Surrogate-model predictions

Formula; Space group; Case; Theory; Result
diamond cubic Si; Fd-3m; one Cl atom in an interstitial position immediately neighbouring the H interstitial; estimated HSE06; neutral-state association energy 2.15 eV
wurtzite ZnO; P63mc; first-neighbour pair formed by substitutional Ge on the Zn site and one As atom in place of a host Zn atom; ML-HSE06; binding energy (positive if they attract) (Fermi level at the conduction band's bottom) 0.27 eV
wurtzite AlN; P63mc; Mn_i defect adjacent to a vacancy left by a missing N atom; ML-HSE06; binding energy (positive if they attract) (v_N(0) + Mn_i(0) → v_N–Mn_i(0)) 2.18 eV
wurtzite GaN; P63mc; vacancy of Ga next to interstitial Be; surrogate HSE06; reaction energy gain for v_Ga(0) + Be_i(+2) → v_Ga–Be_i(+2) 2.1 eV
bulk 2H-MoS2; -; one N atom in an interstitial position directly beside an interstitial Cu atom; surrogate HSE06; binding energy (positive if they attract) (Cu_i(+1) + N_i(+1) → Cu_i–N_i(+2)) 0 eV
bixbyite Y2O3; -; Ta at an Y site beside substitutional Be on the Y sublattice; ML-predicted HSE06; binding energy of the 0 complex 0.72 eV
4H-SiC; P63mc; Mg on C's site next to interstitial N; ML-HSE06; reaction energy gain for Mg_C(+2) + N_i(+1) → Mg_C–N_i(+3) 1.63 eV
germanium; -; In on the Ge site next to Te at a Ge site; estimated HSE06; binding energy (positive if they attract) (between neutral defects) 1.63 eV
monoclinic Ga2O3; -; B atom occupying a Ga site paired with In substituting for Ga; surrogate HSE06; charge-neutral pair binding energy 0.16 eV
monoclinic HfO2; -; single Fe atom replacing Hf next to substitutional W on the Hf site; ML-predicted HSE06; neutral complex dissociation energy 2.9 eV
HfZrO4; Pc; C on O's site next to Sb on Zr's site, an ordered alloy; surrogate HSE06; energy gain upon C_O(+2) + Sb_Zr(+1) → C_O–Sb_Zr(+3) 0.88 eV
cubic ZnS; -; B_Zn substitution beside aluminum on the zinc site; ML-HSE06; energy gain upon Al_Zn(+1) + B_Zn(+1) → Al_Zn–B_Zn(+2) -0.32 eV
SiGe, ordered as zinc blende (the real alloy is random); -; B_Si-P_Ge pair; surrogate HSE06; energy lowering upon pairing, B_Si(-1) + P_Ge(+1) → B_Si–P_Ge(0) 0.3 eV
alpha-Al2O3; R-3c; nearest-neighbour pair of a single Li atom replacing Al and N at a site normally held by O; surrogate HSE06; binding energy of the -1 complex 1.23 eV
rutile SnO2; -; single C interstitial next to Si occupying one Sn site; estimated HSE06; neutral binding energy 1.44 eV
β-Si3N4; -; 1NN complex of Si on the N sublattice with Sn occupying one Si site; ML-predicted HSE06; binding energy (positive if they attract) (Si_N(-1) + Sn_Si(-2) → Si_N–Sn_Si(-3)) 0.51 eV
tetragonal GeO2; -; N_O-Na_Ge complex; estimated HSE06; energy released by the reaction N_O(0) + Na_Ge(-2) → N_O–Na_Ge(-2) 0.35 eV
C; Fd-3m; interstitial F next to interstitial Ni; estimated HSE06; neutral binding energy 3.98 eV
tetragonal SrTiO3; -; Cl at an O site paired with a C interstitial; ML-HSE06; energy gain upon Cl_O(+1) + C_i(+1) → Cl_O–C_i(+2) -0.17 eV
zinc-blende InP; F-43m; extra, interstitial Co atom next to interstitial H; ML-estimated HSE06; binding energy in the neutral charge state 1.03 eV
cubic AlAs; -; Sn_Al substitutional defect directly beside Si substituting for As; ML-HSE06; equilibrium binding energy at the conduction band's bottom 0.66 eV
bulk 2H-WSe2; -; nearest-neighbor pair of a F_i interstitial and a Na atom occupying a W site; ML-estimated HSE06; binding energy (Fermi level at the conduction band's bottom) -0.53 eV
bulk hexagonal BN; -; nearest-neighbor pair of substitutional Sc on the B sublattice and substitutional P on the N sublattice; estimated HSE06; binding energy (positive if they attract) (P_N(+2) + Sc_B(+1) + h⁺ → P_N–Sc_B(+4)) 2.37 eV
zinc-blende BAs; -; first-neighbour pair formed by a single K atom replacing B and an empty As lattice site; estimated HSE06; charge-conserving binding energy for K_B(-1) + v_As(-1) → K_B–v_As(-2) 3.19 eV
hexagonal La2O3; P-3m1; nearest-neighbour pair of O at a site normally held by La and a single Li atom replacing La; ML-HSE06; energy gain upon Li_La(0) + O_La(+3) → Li_La–O_La(+3) 1.01 eV
litharge-type SnO; -; nearest-neighbour pair of Cl on the O sublattice and interstitial Li; estimated HSE06; binding energy in the neutral charge state -0.16 eV
hafnon (HfSiO4); -; Al_Hf substitution paired with a Mn interstitial; surrogate HSE06; binding energy (positive if they attract) (between neutral defects) 4.84 eV
2H-WS2; P63/mmc; silicon at a sulfur site paired with zinc in place of one tungsten atom; ML-predicted HSE06; fixed-charge binding energy for Si_S(0) + Zn_W(-2) → Si_S–Zn_W(-2) 0.44 eV
monoclinic ZrO2; -; Hf substituting for Zr with Mn at an interstitial site as its nearest neighbour; ML-predicted HSE06; binding energy of the pair in charge state 0 0.04 eV
α-quartz SiO2; -; one B atom in place of a host Si atom and the Be_i defect on neighbouring sites; ML-HSE06; neutral-state association energy 4.23 eV
orthorhombic Si2N2O; -; 1NN complex of the C_i defect with the Zn_Si substitutional defect; surrogate HSE06; charge-conserving binding energy for Zn_Si(0) + C_i(+1) → Zn_Si–C_i(+1) 2.98 eV
zinc-blende ZnSe; F-43m; nearest-neighbour configuration of C at a site normally held by Se and N at a site normally held by Se; surrogate HSE06; neutral binding energy 0.3 eV